Machine-learning estimates, not calculations

formula  symmetry  case  theory  remark  result
wurtzite AlN  -  Mn_Al-Sn_Al complex  estimated HSE06  -  energy lowering upon pairing, Mn_Al(-1) + Sn_Al(+1) → Mn_Al–Sn_Al(0) 0.61 eV
monoclinic HfO2  -  one C atom in an interstitial position with the S_O substitutional defect as its nearest neighbour  ML-predicted HSE06  -  binding energy at E_F = the conduction band's bottom 0.56 eV
ZrN  -  Pd substituting N and migrating via a N vacancy, rock-salt  ML-r2SCAN  -  kinetic barrier to long-range diffusion 4.09 eV
HfZrO4  -  Cr interstitial [+3], ordered ferroelectric  ML-r2SCAN  -  hopping barrier for long-range diffusion 2.39 eV
CdTe  F-43m  nitrogen hopping via vacancies, zinc-blende, on Te's site, paired with a vacancy of Te, charge -1  ML-estimated HSE06  -  long-range migration barrier 1.93 eV
α-Al2O3  R-3c  Mg_Al-F_i pair  ML-predicted HSE06  shallow levels aren't counted  transition level above valence band (-1/-2) 2.47 eV
zircon (ZrSiO4)  -  Ga_Zr substitutional defect immediately neighbouring substitutional Ta on the Si site  surrogate HSE06  shallow levels aren't counted  transition level above valence band (-2/-3) 6.25 eV
rutile GeO2  -  cadmium in place of one germanium atom next to yttrium on the germanium site  ML-estimated HSE06  -  energy lowering upon pairing, Cd_Ge(+1) + Y_Ge(0) → Cd_Ge–Y_Ge(+1) 0.88 eV